Compound; Symmetry; System; Functional; Formation energy E_f [eV]
Mg3Zn11O14; Cm; V(O)^0, O-rich; ML-r²SCAN+rVV10; 4.26
CuGaTe2 (copper gallium telluride); I-42d; V(Cu)^0, Cu-rich; ML-r2SCAN; 0.07
Al2Cu2Se3S; P21; neutral Al vacancy, Al-rich; ML-r²SCAN+rVV10; 3.81
Mg3CuTe4; P-43m; V(Te)^0, Te-rich; ML-r²SCAN+rVV10; 1.78
Mo3NiN; Cmcm; V(N)^0, N-rich; ML-r²SCANh; 1.92
RbLaO2; C2/c; neutral O vacancy, O-rich; ML-r2SCAN; 6.54
Sc3SnSiO4(AsO4)3; P-4m2; V(O)^0, O-rich; ML-r2SCAN; 2.16
BaCuAs2O7; P2_1/c; V(As)^0, As-rich; ML-r2SCAN; 7.51
MnS (manganese sulfide); Amm2; V(S)^0, S-rich; ML-r²SCAN+rVV10; 3.88
ThHfSi2N4; R3m; V(N)^0, N-rich; ML-r2SCAN; 2.99
Rb2HgGeSe4; Pmn2_1; V(Se)^0, Se-rich; ML-r²SCAN+rVV10; 1.47
Pu2Ti2O5Se2; I4/mmm; V(Se)^0, Se-rich; ML-r2SCAN; 2.87